Estimated by a model fitted to DFT

| Compound | System | Method | Migration barrier [eV] |
|---|---|---|---|
| 3C-carborundum | diffusion of Si-site Co via Si vacancies, q=+1 | estimated r2SCAN meta-GGA | 5.49 |